{"compound": "Hg0.5625Cd0.375Mg0.0625S/In0.5625Ga0.4375As0.375P0.625 on a (001) GaP substrate", "method": "ML-HSE06 with spin–orbit coupling", "remark": "this method failed a lab check", "valence band offset ΔE_v (positive if lower in the second layer) [eV]": -0.7}
{"compound": "Bi6CuW2O13Cl5", "space_group": "P2_1", "method": "ML-r2SCAN+rVV10", "bulk modulus K [GPa]": 56}